ML estimates (not calculations).

1. In0.625Al0.3125Ga0.0625As/Al0.375In0.625Sb interface on a (001) In0.8125Ga0.1875Sb substrate: ML-HSE06+SOC (remark: this method failed a lab check) electron barrier from In0.625Al0.3125Ga0.0625As into In0.625Al0.375Sb 0.9 eV
2. In0.125Al0.375Ga0.5N/Ga0.75Al0.25N interface on a (10−10) GaN substrate: ML-HSE06+SOC (remark: this method failed a lab check) electron barrier from In0.125Al0.375Ga0.5N into Al0.25Ga0.75N 0.2 eV
3. Ge0.1875Si0.8125/Ge0.9375Si0.0625 interface on a (001) Ge substrate: ML-HSE06+SOC (remark: this method failed a lab check) electron barrier from Si0.8125Ge0.1875 into Si0.0625Ge0.9375 0.6 eV
4. CdTe0.875Se0.125/Mg0.4375Hg0.5625Te interface on a (001) Zn0.75Cd0.25Te substrate: ML-HSE06+SOC (remark: this method failed a lab check) electron barrier from CdSe0.125Te0.875 into Hg0.5625Mg0.4375Te -0.1 eV
5. Mg0.875Cd0.125S/Ga0.75In0.25As interface on a (001) ZnSe substrate: ML-HSE06+SOC (remark: this method failed a lab check) electron barrier from Cd0.125Mg0.875S into In0.25Ga0.75As -0.6 eV
6. Ga0.1875Al0.8125P/Al0.75In0.25As interface on a (001) GaAs0.3125Sb0.6875 substrate: ML-HSE06+SOC (remark: this method failed a lab check) electron barrier from Al0.8125Ga0.1875P into In0.25Al0.75As 0.5 eV
7. In0.625Al0.0625Ga0.3125As/Zn0.5Hg0.5Se interface on a (001) AlAs0.75Sb0.25 substrate: ML-HSE06+SOC (remark: this method failed a lab check) electron barrier from In0.625Al0.0625Ga0.3125As into Hg0.5Zn0.5Se -0.3 eV
8. Ga0.5625In0.4375As/CdS0.4375Se0.1875Te0.375 interface on a (110) Hg0.25Mg0.75Se substrate: ML-HSE06+SOC (remark: this method failed a lab check) electron barrier from In0.4375Ga0.5625As into CdS0.4375Se0.1875Te0.375 0.4 eV
9. Al0.0625In0.9375Sb/MgTe0.875Se0.125 interface on a (001) InAs0.1875Sb0.8125 substrate: ML-HSE06+SOC (remark: this method failed a lab check) electron barrier from In0.9375Al0.0625Sb into MgSe0.125Te0.875 1.1 eV
10. Ga0.75Al0.25N/In0.375Al0.5Ga0.125N interface on a (0001) GaN substrate: ML-HSE06+SOC (remark: this method failed a lab check) electron barrier from Al0.25Ga0.75N into In0.375Al0.5Ga0.125N -0.8 eV
11. InP/In0.5Ga0.5As0.875Sb0.125 on InP(110): ML-HSE06+SOC (remark: this method failed a lab check) electron barrier from InP into In0.5Ga0.5As0.875Sb0.125 -0.3 eV
12. In0.125Al0.875As0.5625P0.4375/In0.375Al0.625As0.6875P0.3125 interface on a (001) InP substrate: ML-HSE06+SOC (remark: this method failed a lab check) electron barrier from In0.125Al0.875As0.5625P0.4375 into In0.375Al0.625As0.6875P0.3125 0.3 eV